Estimated by a model fitted to DFT

{"compound": "Sc2O3", "system": "Nb in interstitial configuration, q = +3, bixbyite", "method": "ML-estimated r2SCAN", "activation energy for migration [eV]": 2.3}
{"compound": "AlN", "space_group": "P63mc", "system": "interstitial P diffusion, wurtzite, charge +5", "method": "ML-predicted r2SCAN", "migration barrier [eV]": 3.14}
{"compound": "MgO", "space_group": "Fm-3m", "system": "Cl(O) diffusing via V(O) in the +1 charge state, rock-salt", "method": "ML-predicted HSE06", "long-range migration barrier [eV]": 4.88}
{"compound": "LiTaO3", "space_group": "R3c", "system": "Fe(i) [0], rhombohedral", "method": "ML-r2SCAN", "migration barrier [eV]": 0.74}
{"compound": "germanium", "system": "vacancy-mediated P_Ge (V_Ge partner) in charge state 0", "method": "ML-HSE06", "migration barrier [eV]": 1.39}
{"compound": "BAs", "space_group": "F-43m", "system": "Hf migration by the interstitial mechanism, zinc-blende, charge +2", "method": "ML-predicted HSE06", "activation energy for migration [eV]": 2.44}
{"compound": "GeO2", "system": "interstitial Mo atom in the +2 charge state, rutile", "method": "estimated HSE06", "migration barrier [eV]": 1.86}
{"compound": "cuprite Cu2O", "system": "Cr_i^+3", "method": "ML-predicted r2SCAN", "energy barrier for diffusion (excluding formation) [eV]": 0.88}
{"compound": "Ga2O3", "space_group": "C2/m", "system": "Ta_Ga bound to a nearest-neighbour Ga vacancy in charge state -1, β-phase", "method": "ML-predicted HSE06", "migration barrier [eV]": 2.78}
{"compound": "4H-SiC", "system": "Nb(C) diffusing via V(C), q = -2", "method": "estimated r2SCAN", "long-range migration barrier [eV]": 4.14}
{"compound": "Al2O3", "system": "Cu_i(0), corundum", "method": "ML-predicted r2SCAN", "migration energy [eV]": 1.45}
{"compound": "InGaZnO4", "space_group": "P2/m", "system": "interstitial Fe atom in charge state +4, ordered crystalline", "method": "ML-estimated r2SCAN", "energy barrier for diffusion (excluding formation) [eV]": 1.46}
{"compound": "GaN", "system": "+4 state of Zr(i), wurtzite", "method": "ML-HSE06", "migration enthalpy [eV]": 1.75}
{"compound": "WSe2", "space_group": "P63/mmc", "system": "Sn(i) with charge 0, bulk 2H", "method": "surrogate r2SCAN", "kinetic barrier to long-range diffusion [eV]": 1.14}
{"compound": "Y2O3", "space_group": "Ia-3", "system": "Pt interstitial carrying total charge +1, bixbyite", "method": "ML-HSE06", "activation energy for migration [eV]": 1.18}
{"compound": "zinc-blende GaSb", "system": "-1 state of the interstitial I atom", "method": "ML-r2SCAN", "migration enthalpy [eV]": 1}
{"compound": "GaAs", "space_group": "F-43m", "system": "vacancy-mediated O_As (V_As partner) with charge -2, zinc-blende", "method": "estimated HSE06", "migration barrier [eV]": 2.52}
{"compound": "In2O3", "space_group": "Ia-3", "system": "B migration by the interstitial mechanism, bixbyite, charge +1", "method": "ML-HSE06", "migration barrier [eV]": 1.82}
{"compound": "ZnTe", "space_group": "F-43m", "system": "diffusing H interstitials carrying total charge +1, zinc-blende", "method": "estimated HSE06", "long-range migration barrier [eV]": 0.53}
{"compound": "BN", "space_group": "F-43m", "system": "migration of interstitial La, zinc-blende, charge +3", "method": "surrogate r2SCAN", "hopping barrier for long-range diffusion [eV]": 2.97}
{"compound": "SnO2", "system": "Br_i [+1], rutile", "method": "surrogate HSE06", "migration barrier [eV]": 0.57}
{"compound": "YOF", "system": "Ta_i, q = +5, rhombohedral", "method": "estimated HSE06", "hopping barrier for long-range diffusion [eV]": 2.34}
{"compound": "ZnSe", "space_group": "F-43m", "system": "migration of interstitial Mn, zinc-blende, charge +2", "method": "ML-predicted HSE06", "rate-limiting migration barrier [eV]": 0.62}
{"compound": "ZnO", "system": "0 state of Ge in interstitial configuration, wurtzite", "method": "ML-predicted r2SCAN", "migration barrier [eV]": 0.76}
{"compound": "GaP", "system": "Hf on interstitial sites [+3], zinc-blende", "method": "ML-estimated r2SCAN", "migration barrier [eV]": 1.86}
{"compound": "garnet Y3Al5O12", "system": "Ga_int [+1]", "method": "estimated r2SCAN", "activation energy for migration [eV]": 0.66}
{"compound": "BeO", "space_group": "P63mc", "system": "migration of interstitial La, wurtzite, charge +3", "method": "estimated r2SCAN", "energy barrier for diffusion (excluding formation) [eV]": 2.56}